Surrogate-model predictions for possibly hypothetical materials

ML-r2SCAN+rVV10 run on orthorhombic manganese titanium sulfide Mn₂TiS₄ in Imma (remark: without LO-TO splitting) finished: highest Γ-point phonon frequency = 361 cm⁻¹
ML-r2SCAN+rVV10 run on rhombohedral lithium silver indium telluride LiAgIn₇Te₈ in R3m finished: bulk modulus B0 = 29.5 GPa